ScNbO4(010)/BiNbO4(010) heterointerface by ML-r2SCAN+rVV10 with HSE06 band edges => valence band offset (ScNbO4 relative to BiNbO4) -0.8 eV
Au(001) on BiOCl(001) (matlockite structure) by ML-r2SCAN+rVV10 with HSE06 band edges => n-type barrier height 0.2 eV
junction between GeSn (12.5% Sn) and InAlP (50% In), strained to GaAs (001) by ML-HSE06 + SOC (remark: this method failed a lab check) => valence band offset (Ge0.875Sn0.125 relative to In0.5Al0.5P) 1.6 eV
Zn2CuAl (space group Cm), (112) surface by ML-r2SCAN+rVV10 => electron work function 4.5 eV
cubic intermetallic Ca6Cu23 (space group Fm-3m) by ML-DFT (r2SCAN) => plasma frequency ωp 4.2 eV
Sr10Sm4ScCu15O35 (space group Pmmm) by ML-DFT (r2SCAN) (remark: 4f levels left out) => estimated band gap Eg 0.0 eV
monoclinic cobalt tin silicide (CoSnSi) (space group C2/m), (40-1)-oriented surface by ML-DFT (r2SCAN) => electron work function 4.5 eV
orthorhombic intermetallic MnRu4Sc (space group Cmmm) by ML-DFT-PBEsol => G-modulus 113 GPa
Si covered by Al0.9P0.1Se1.6 by ML-r2SCAN with hybrid band edges (remark: a learned potential made the glass; this method failed a lab check) => CBO (Al0.9P0.1Se1.6 relative to Si) 1.3 eV
film of Hf(10-11) on V2O5(001) by ML-r2SCAN+rVV10 (remark: this method failed a lab check) => ideal work of separation (W_sep) 5.6 J m⁻²
triclinic BiMnO(NbO4) (space group P-1) by ML-DFT (r2SCAN) => G-modulus 27 GPa
cubic nickel scandium oxide (Ni26ScO27) (space group Fm-3m) by ML-r2SCAN0 => ΔHf -1.4 eV per atom
monoclinic S6O2F4 (space group P2_1/c) by ML-r2SCAN+rVV10 => CBM effective mass 3 m₀
monoclinic PbZn2(PO4)2 (space group P2_1/c) by ML-DFT (r2SCAN) (remark: without LO-TO splitting) => highest Γ-point phonon frequency 1145 cm-1
(010) orthorhombic AgCu2PS4 surface (space group Pmn2_1) by an ML model of the study of adsorption in HSE06 (starting from r2SCAN+rVV10's structures) => HSE06 adsorption energy of O 1.9 eV
Ba3CaZn2 (space group P4mm) by ML-DFT (r2SCAN) => estimated band gap Eg 0.0 eV